film of BaMoO4(001) on SrBi2Ta2O9(100); ML-r2SCAN+rVV10 with HSE06 band edges; valence offset (film less substrate): -0.71 eV
Ba5ZnGa2 in I4/mcm; ML-r²SCAN; plasma frequency: 1.60 eV
In0.9375Ga0.0625As0.75P0.25/In0.5625Al0.4375As0.8125P0.1875 (substrate: In0.75Al0.25As(001)); ML-HSE06 + spin-orbit coupling (remark: this method failed a lab check); electron barrier from the first layer into the second: 0.54 eV
CaIn3Zn2 in C2/m; ML-r²SCAN; plasma frequency: 4.64 eV
Nb3Si2 in P4/mbm, neutral Si vacancy (V_Si), Si-rich growth conditions; ML-r²SCAN; formation energy: 2.42 eV
SrGa4Te7 in Pmn21; ML-r²SCAN; bulk modulus: 19.1 GPa
BaZrxTi1−xO3 (x = 0.25)/BaxPb1−xTiO3 (x = 0.5) (substrate: SrTiO3(001)); an ML model of a dielectric-dependent hybrid + spin-orbit coupling (remark: this method failed a lab check); hole barrier from the first layer into the second: -1.05 eV
Ta3VRu in C2/m, Ta diffusion via vacancies, path: the easiest; ML-r2SCAN on a learned potential's paths; migration barrier: 1.33 eV
a-Si0.86Ti0.14O1.556N0.296; ML-r²SCAN (remark: a learned potential made the glass); formation energy: -2.58 eV/atom
crystalline Ti3Cu on amorphous HfSiO4; ML-r²SCAN (remark: a learned potential made the glass); unrelaxed work of separation: 3.22 J/m²
SrTiF6 in R-3; ML-r2SCAN+U (remark: without LO-TO splitting); highest zone-center phonon frequency: 639 cm-1
CuZn(110) on a MoSi2(110) substrate; ML-r2SCAN+rVV10 (remark: this method failed a lab check); work of separation: 2.97 J/m²
Zr3Au deposited on AlGaSb2(001); ML-r²SCAN; interface energy: -0.01 J/m²
(112)-oriented Sc3AgN surface in I4/mcm; ML-BEEF-vdW, on RPBE's structures; adsorption energy of CO by BEEF-vdW: -2.56 eV
(221)-oriented Li2AlH5 surface in Cmcm; ML-r²SCAN; ionization energy: 5.68 eV
CaSnN2 in R-3m, Sb-on-Sn substitution (Sb_Sn); an ML model of the study of a defect (r2SCAN+rVV10, against HSE06's band edges, with one trapped carrier's self-interaction removed) (remark: further charges may be stable); defect's formation energy in mid-gap, under the growth that favours it: 0.24 eV
KNbxSb1−xO3 (x = 0.5)/YScO3 (substrate: SrSnO3(001)); an ML model of a dielectric-dependent hybrid + spin-orbit coupling (remark: this method failed a lab check); electron barrier from the first layer into the second: 2.43 eV
(11-23)-oriented Fe6IrGe surface in R-3m; ML-r²SCAN; work function: 4.37 eV
Mn3GaAu2 in Cmmm; ML-r²SCAN; formation energy: -0.27 eV/atom
amorphous 65P2O5-29.1ZnO-6In2O3 (mol%); ML-r2SCAN+rVV10 (remark: a learned potential made the glass); Young's modulus: 53 GPa
ZnGe2 in P-3m1, (0001) surface; ML-RPBE; adsorption energy of S by RPBE: 0.04 eV
amorphous 63.6TiO2-28.7HfO2-2.6Al2O3-5.1SiO2 (mol%); ML-r2SCAN+rVV10 (remark: a learned potential made the glass); Young's modulus: 128 GPa
In0.6875Al0.3125As0.75Sb0.25/In0.25Al0.375Ga0.375As0.25Sb0.75 (substrate: InAs(001)); ML-HSE06 + spin-orbit coupling (remark: this method failed a lab check); hole barrier from the first layer into the second: -0.27 eV
GaAl7N8 in Cm, Pd on Al's site; an ML model of the study of a defect (r2SCAN, against HSE06's band edges) (remark: further charges may be stable); defect's formation energy in mid-gap, under the growth that favours it: 6.12 eV